Every entry in this file is a machine-learned estimate of what the listed functional would return, not a calculated or measured result. Some random noise has been added.

With the surrogate r2SCAN functional, the segregation energy for the Al interstitial at the plane of contact between Gd3Si5 and Ge(001) (remark: an idealized interface) works out to -2.89 eV.
Result for the Cr_i defect adjacent to a vacancy left by a missing Sb atom in GaSb (F-43m), surrogate HSE06 level, neutral binding energy (referenced to the two isolated neutral defects, positive if pairing is favoured): 2.2 eV.
For one Ca atom in place of a host Hf atom paired with substitutional C on the O site at nearest-neighbour distance in HfO2 (P21/c), the neutral-pair binding energy (positive when the pair is more stable than its separate neutral parts) at the surrogate HSE06 level of theory is about 1.9 eV.
Modelling ZnSe containing one Pt atom in an interstitial position and an extra Ti atom between lattice sites as nearest neighbours with surrogate HSE06, one finds that the binding energy (neutral pair relative to its separate neutral parts, positive if bound) is 1.80 eV.
With the surrogate r2SCAN functional, the segregation energy for a single B atom replacing Si at the buried interface of amorphous Y2Zr2O7-covered Si3Ge(001) (remark: an idealized interface; a learned potential made the glass) works out to about -0.2 eV.
In this work, the relaxed separation work (lower of the values for leaving the impurity on the film or on the substrate) for Ni(001) bonded to Pd-ended delafossite-type PdCoO2(0001) with S at an areal density of 10.4 nm^-2 in between (remark: this method has passed no lab check, and failed one on pairs that react) at the surrogate r2SCAN+rVV10 level is 3.2 J/m2.
Q: What is the surrogate HSE06 neutral complex binding energy for germanium containing the Zr_i defect and Ba substituting for Ge as nearest neighbours? A: 2.58 eV.
